crystal	space group	case	method	nitrogen adsorption energy calculated with the RPBE functional [eV]
LaMgPd2Ge2	P-3m1	(10-12) surface	ML-RPBE	-0.13